# Values estimated by a neural network

ML-HSE06 + spin-orbit coupling run on In0.25Ga0.75As0.75Sb0.25/AlPSb (43.75% Sb) interface, pseudomorphic on Ge(110) (remark: this method failed a lab check) finished: electron barrier from the first layer into the second = -0.03 eV
ML-HSE06 + spin-orbit coupling run on In0.125Ga0.875As/In0.8125Al0.1875P on GaAs(001) (remark: this method failed a lab check) finished: electron barrier from the first layer into the second = 0.27 eV
ML-HSE06 + spin-orbit coupling run on Al0.125Ga0.875As0.625P0.375/In0.5Al0.375Ga0.125P interface, pseudomorphic on GaAs(110) (remark: this method failed a lab check) finished: electron barrier from the first layer into the second = -0.02 eV
ML-HSE06 + spin-orbit coupling run on ZnCdSe (37.5% Zn)/GaSb interface, pseudomorphic on GaSb(001) (remark: this method failed a lab check) finished: electron barrier from the first layer into the second = 0.49 eV
ML-HSE06 + spin-orbit coupling run on GaPSb (25% Sb)/AlAsP (68.75% P) interface, pseudomorphic on GaP(001) (remark: this method failed a lab check) finished: electron barrier from the first layer into the second = -0.43 eV
ML-HSE06 + spin-orbit coupling run on In0.25Al0.625Ga0.125As0.0625Sb0.9375/In0.125Al0.3125Ga0.5625As0.5625Sb0.4375 interface, pseudomorphic on In0.5Al0.5As0.0625P0.9375(001) (remark: this method failed a lab check) finished: electron barrier from the first layer into the second = 0.22 eV
ML-HSE06 + spin-orbit coupling run on InGaSb (37.5% In)/AlAsSb (75% Sb) interface, pseudomorphic on GaSb(110) (remark: this method failed a lab check) finished: electron barrier from the first layer into the second = 0.43 eV
ML-HSE06 + spin-orbit coupling run on AlAs0.6875Sb0.3125/Ge on GaAs(001) (remark: this method failed a lab check) finished: electron barrier from the first layer into the second = 0.08 eV
ML-HSE06 + spin-orbit coupling run on HgMgSe (18.75% Hg)/AlAs interface, pseudomorphic on In0.75Al0.25As(001) (remark: this method failed a lab check) finished: electron barrier from the first layer into the second = 0.24 eV
ML-HSE06 + spin-orbit coupling run on InGaAs (50% In)/GaAsP (25% P) interface, pseudomorphic on GaAs(001) (remark: this method failed a lab check) finished: electron barrier from the first layer into the second = 0.49 eV
ML-HSE06 + spin-orbit coupling run on CdS/AlAsP (43.75% P) interface, pseudomorphic on InP(110) (remark: this method failed a lab check) finished: electron barrier from the first layer into the second = 0.62 eV
ML-HSE06 + spin-orbit coupling run on GaAsP (6.25% P)/AlPSb (31.25% Sb) interface, pseudomorphic on GaAs(001) (remark: this method failed a lab check) finished: electron barrier from the first layer into the second = -0.11 eV
ML-HSE06 + spin-orbit coupling run on AlGaSb (12.5% Al)/Al0.125Ga0.875As0.4375Sb0.5625 interface, pseudomorphic on GaSb(001) (remark: this method failed a lab check) finished: electron barrier from the first layer into the second = -0.37 eV
ML-HSE06 + spin-orbit coupling run on In0.0625Al0.3125Ga0.625As/Al0.375Ga0.625Sb on InP(001) (remark: this method failed a lab check) finished: electron barrier from the first layer into the second = 0.46 eV
ML-HSE06 + spin-orbit coupling run on HgSe/AlGaSb (12.5% Al) interface, pseudomorphic on GaSb(001) (remark: this method failed a lab check) finished: electron barrier from the first layer into the second = 1.33 eV
ML-HSE06 + spin-orbit coupling run on ZnS/Si on Si0.0625Ge0.9375(001) (remark: this method failed a lab check) finished: electron barrier from the first layer into the second = -0.63 eV
ML-HSE06 + spin-orbit coupling run on InAlP (25% In)/ZnCdS (37.5% Zn) interface, pseudomorphic on InP(001) (remark: this method failed a lab check) finished: electron barrier from the first layer into the second = -0.28 eV
ML-HSE06 + spin-orbit coupling run on AlAsP (81.25% P)/Al0.6875Ga0.3125As0.25P0.75 interface, pseudomorphic on GaAs(001) (remark: this method failed a lab check) finished: electron barrier from the first layer into the second = 0.18 eV
ML-HSE06 + spin-orbit coupling run on InAs0.75Sb0.25/In0.375Al0.625P on GaAs(001) (remark: this method failed a lab check) finished: electron barrier from the first layer into the second = 0.63 eV
ML-HSE06 + spin-orbit coupling run on GaAsSb (50% Sb)/CdSeTe (31.25% Te) interface, pseudomorphic on InP(001) (remark: this method failed a lab check) finished: electron barrier from the first layer into the second = -0.36 eV
ML-HSE06 + spin-orbit coupling run on Cd0.25Zn0.75O/Mg0.375Cd0.1875Zn0.4375O on ZnO(0001) (remark: this method failed a lab check) finished: electron barrier from the first layer into the second = 0.60 eV
ML-HSE06 + spin-orbit coupling run on InGaSb (31.25% In)/MgSeTe (25% Te) interface, pseudomorphic on InP(001) (remark: this method failed a lab check) finished: electron barrier from the first layer into the second = 0.34 eV
ML-HSE06 + spin-orbit coupling run on InGaAs (25% In)/InAlP (31.25% In) interface, pseudomorphic on GaAs0.875P0.125(001) (remark: this method failed a lab check) finished: electron barrier from the first layer into the second = 0.22 eV
ML-HSE06 + spin-orbit coupling run on Al0.125Ga0.875As/AlAs on GaAs(110) (remark: this method failed a lab check) finished: electron barrier from the first layer into the second = 0.00 eV